Surrogate-model predictions

Compound; Method; Remark; Result
cubic ZnSe(110) with an orthorhombic Zr3AlN(021) overlayer; ML-r2SCAN+rVV10; this method failed a lab check: work of separation; separation work 1.88 J/m2
Pt(001)/NbC(001) interface; ML-r2SCAN+rVV10; this method has passed no lab check, and failed one on pairs that react; ideal work of separation (W_sep) 3.46 J/m2
hexagonal LaCu2(10-11) with a cubic Al(110) overlayer; ML-r2SCAN+rVV10; -; separation work 2.47 J/m2
R-3m Sb(01-15) on P63/mmc Ti(0001); ML-r2SCAN+rVV10; -; separation work 2.61 J/m2
R32 Ga7Te10(01-12) on Ia-3 Dy2O3(110); ML-r2SCAN+rVV10; -; separation work 0.71 J/m2
orthorhombic CuSe2(010) with a hexagonal WC(10-10) overlayer; ML-r2SCAN+rVV10; -; separation work 1.4 J/m2
Au(001)/corundum-structured In2O3(11−20) interface; ML-r2SCAN+rVV10; this method failed a lab check: a work of adhesion's change between two substrates; ideal work of separation (W_sep) 1.09 J/m2
Pm-3m LuMg(100) on Im-3m Fe(100); ML-r2SCAN+rVV10; -; separation work 3.29 J/m2
orthorhombic YGe(001) with a cubic Ti3AlC(100) overlayer; ML-r2SCAN+rVV10; -; separation work 2.45 J/m2
P63mc CdSe(11-20) on I41/a CaMoO4(112); ML-r2SCAN+rVV10; -; separation work 0.57 J/m2
tetragonal TaRu(111) with a cubic PrCd(110) overlayer; ML-r2SCAN+rVV10; -; separation work 3.38 J/m2
hexagonal Ru(10-10) with a cubic Cr(100) overlayer; ML-r2SCAN+rVV10; -; separation work 4.41 J/m2
cubic NiSi2(111) with a rhombohedral PtCoO2(0001) overlayer; ML-r2SCAN+rVV10; -; separation work 5.5 J/m2
cubic NdMg2(111) with a cubic LaCd(111) overlayer; ML-r2SCAN+rVV10; -; separation work 1.79 J/m2
orthorhombic Sr2PdO3(001) with a hexagonal ZrB2(0001) overlayer; ML-r2SCAN+rVV10; this method failed a lab check: work of separation; separation work 2.88 J/m2
Bi(0001)/MoO2(010) interface; ML-r2SCAN+rVV10; this method has passed no lab check, and failed one on pairs that react; ideal work of separation (W_sep) 0.44 J/m2
Mo(110)/TiSi(110) interface; ML-r2SCAN+rVV10; this method has passed no lab check, and failed one on pairs that react; ideal work of separation (W_sep) 3.87 J/m2
tetragonal In(101) with a hexagonal YCu5(10-10) overlayer; ML-r2SCAN+rVV10; -; separation work 2.09 J/m2
W(110) (Im-3m) with a hexagonal TaGe2(10-10) overlayer; ML-r2SCAN+rVV10; -; separation work 4.09 J/m2
Fm-3m TbAs(100) on P-421c Pd4Se(001); ML-r2SCAN+rVV10; -; separation work 2.43 J/m2
cubic LaN(100) with a cubic Al(111) overlayer; ML-r2SCAN+rVV10; this method failed a lab check: work of separation; separation work 1.44 J/m2
orthorhombic V3B4(001) with an orthorhombic ScGe(010) overlayer; ML-r2SCAN+rVV10; -; separation work 3.08 J/m2
I4/mmm Sr3Ti2O7(001) on P-3m1 Tm2O2S(0001); ML-r2SCAN+rVV10; -; separation work 0.84 J/m2
hexagonal LiO(10-12) with a hexagonal VP(10-10) overlayer; ML-r2SCAN+rVV10; this method failed a lab check: work of separation; separation work 2.84 J/m2
rhombohedral Ni3C(01-12) with a tetragonal Ni3P(101) overlayer; ML-r2SCAN+rVV10; -; separation work 3.98 J/m2
Co(0001)/W-ended W2B(001) interface; ML-r2SCAN+rVV10; this method has passed no lab check, and failed one on pairs that react; ideal work of separation (W_sep) 5.61 J/m2
Al(001)/Ti-ended Ti2AlC(0001) interface; ML-r2SCAN+rVV10; this method has passed no lab check, and failed one on pairs that react; ideal work of separation (W_sep) 4.08 J/m2
Rh(001)/Re-ended ReB2(0001) interface; ML-r2SCAN+rVV10; this method has passed no lab check, and failed one on pairs that react; ideal work of separation (W_sep) 6.05 J/m2
Al(001)/Ta-ended tungsten carbide-structured TaN(10−12) interface; ML-r2SCAN+rVV10; this method has passed no lab check, and failed one on pairs that react; ideal work of separation (W_sep) 3.35 J/m2
tetragonal MnIr(101) with an orthorhombic W2C(010) overlayer; ML-r2SCAN+rVV10; -; separation work 4.46 J/m2
TaN(10-10) (P-6m2) with a cubic HoAs(100) overlayer; ML-r2SCAN+rVV10; -; separation work 1.39 J/m2
tetragonal ZnCN2(110) with a tetragonal Sr2ZnN2(110) overlayer; ML-r2SCAN+rVV10; -; separation work 1.3 J/m2